{"compound": "amorphous Al57Ni22Hf11Te10 oxide", "method": "ML-r²SCAN", "remark": "a learned potential made the glass", "low-frequency dielectric constant": 11.4}
{"compound": "interface of SiGe (Ge content 81.25%) with ZnSe, pseudomorphic on Si0.40625Ge0.59375(001)", "method": "ML-HSE06 + SOC", "remark": "this method failed a lab check", "hole barrier from Si0.1875Ge0.8125 into ZnSe [eV]": 1.34}
{"compound": "Fe (110)/ML MoTe2 contact", "method": "ML-r2SCAN+rVV10", "unrelaxed work of separation W_sep [J/m²]": 1.43}
{"compound": "Li2GeF6", "space_group": "P321", "method": "ML-r²SCAN", "remark": "without LO-TO splitting", "highest Γ-point phonon frequency [cm⁻¹]": 650}
{"compound": "P-3m1 BaMg2As2(10-11) on I-42d SiO2(110)", "method": "ML-r2SCAN+rVV10 with HSE06 band edges", "hole barrier from BaMg2As2 into SiO2 [eV]": 4.68}
{"compound": "CsErCdTe3", "space_group": "Cmcm", "system": "Pd on Cd's site", "method": "ML-HSE06", "remark": "further charges may be stable; 4f levels left out", "E(0/−) - E_VBM [eV]": 0.79}
{"compound": "cubic CoFe4Ta", "space_group": "F-43m, No. 216", "system": "Co–Ta antisite pair, charge: 0", "method": "ML-r²SCAN", "close anti-site pair energy [eV]": 0.26}
{"compound": "orthorhombic InPrSr2Te5", "space_group": "Cmc2_1, No. 36", "method": "ML-r²SCAN", "ion-clamped dielectric constant (r²SCAN)": 7.98}
{"compound": "amorphous Ti49La22Hf17Nb12 oxide", "method": "ML-r²SCAN", "remark": "a learned potential made the glass", "low-frequency dielectric constant": 25.6}
{"compound": "Sc4C3", "space_group": "R-3m", "method": "ML-PBEsol", "formation energy per atom [eV atom⁻¹]": -0.49}
{"compound": "tetragonal RuGaSr2O6", "space_group": "I4/m, No. 87", "method": "ML-SCAN", "estimated VBM–CBM gap [eV]": 0.98}
{"compound": "triclinic RbH3P2O6", "space_group": "P-1, No. 2", "method": "ML-r²SCAN", "total (electronic + ionic) dielectric constant": 5.63}
{"compound": "tetragonal Al3CuP2Se2", "space_group": "P-4m2, No. 115", "system": "native copper interstitial", "method": "ML-HSE06", "remark": "further charges may be stable", "E(+/0) - E_VBM [eV]": 1.81}
{"compound": "rhombohedral CdLaAsO", "space_group": "R-3m, No. 166", "system": "neutral oxygen monovacancy, O-rich conditions", "method": "ML-r²SCAN", "formation energy E_f [eV]": 6.19}
{"compound": "ScRh on AlGaN2(000-1)", "method": "ML-r²SCAN", "γ_int [J/m²]": 1.16}
{"compound": "Cr2CoPt9", "space_group": "P4/mmm", "method": "ML-r²SCAN", "G-modulus [GPa]": 97}